Rough figures, taken from calculations and perturbed at random.

With exchange and correlation described by approximate r²SCAN, the dopant energy at the interface relative to that in bulk Si₀.₅Ge₀.₅ for Sn substituting for Ge or Si at the interface between Si₀.₅Ge₀.₅ and the Ge(001) substrate (1.55×10¹⁴ per cm²) (remark: the alloy is an ordered stand-in) is about -0.02 eV.
System: monolayer PtTe2 on Ti3C2Cl2 (remark: this method failed a lab check: a barrier's change between two contacts, against spectra); functional: approximate r2SCAN+rVV10 with HSE06 band edges; EF − Ev at the interface: 0.6 eV.
[approximate PBE0] The E(4−/2−) - E_VBM for Mg on Hf's site next to Sn on Hf's site in monoclinic HfO2 (P21/c) is 5.54 eV.
We consider palladium hopping between interstitial positions in tetragonal TiO₂ (P4₂/mnm, #136, rutile, q = +2), for which the approximate r²SCAN migration barrier Em in the [0 0 1] direction is about 0.93 eV.
Entry for Ru₃W on top of SiO₂ (remark: a learned potential made the glass): approximate r²SCAN work of separation with slabs frozen at the interface geometry = about 1.38 J/m2.
Result for interstitial Li at the Ge/Si₀.₂₅Ge₀.₇₅(001) interface (0.79×10¹⁴ per cm²) (remark: the alloy is an ordered stand-in), approximate r²SCAN level, dopant energy at the interface relative to that in bulk Si₀.₂₅Ge₀.₇₅: about 0.07 eV.
According to approximate HSE06, the Eb (positive if bound) for neutral pair from neutral constituents for the Hf_Al-Ge_Al associate in AlN equals 1.77 eV.
The valence band offset of In₀.₅₆₂₅Al₀.₁₈₇₅Ga₀.₂₅As with respect to InP obtained with approximate HSE06+SOC for In₀.₅₆₂₅Al₀.₁₈₇₅Ga₀.₂₅As/InP on InP(001) is 0.38 eV.
Checked the approximate HSE06 solute segregation energy ΔE_seg referenced to a bulk-like site in Si for interstitial lithium at the interface of Si₀.₇₅Ge₀.₂₅ grown on (001)-oriented silicon (1.69×10¹⁴ per cm²) (remark: the alloy is an ordered stand-in) and got -0.1 eV.
Within approximate HSE06, the metastable E_CBM - E(3−/2−) for the Ge_Al-F_O associate in alpha-Al₂O₃ (remark: some electrons of F_O–Ge_Al(-3) may be the host's own) comes to about 0.9 eV.
Approximate r2SCAN+rVV10 with HSE06 band edges predicts the conduction band offset of Bi₂Te₂Se with respect to ZrNBr for a bilayer with Bi₂Te₂Se on top of ZrNBr to be about -0.7 eV.
We report the approximate HSE06 (VASP, unrelaxed, k points: 2) electron SBH shift for As for Si in plane 4 (site 4, with 4 Si as neighbours) at a contact of amorphous Ti0.50Si0.50 on Si, sample 14 as -0.6 eV.
As for interstitial H in ZrSiO4 (I41/amd), the metastable E_CBM - E(−/0) with approximate HSE06 comes out at 2.5 eV.
Estimated metastable E(5+/6+) - E_VBM for the Va_O-C_O associate in m-HfO₂ (remark: C_O–v_O(+6) may not be converged) (approximate r²SCAN): 1.74 eV.
For the Sn_Si-As_Si associate in Si, approximate HSE06 gives the Eb (positive if bound) for neutral pair from neutral constituents as -0.07 eV.
In the approximate r2SCAN+rVV10 description of an orthorhombic NiGe(011)/orthorhombic Si₂N₂O(110) junction (remark: this method failed a lab check: work of separation), the ideal work of separation is 1.3 J/m2.
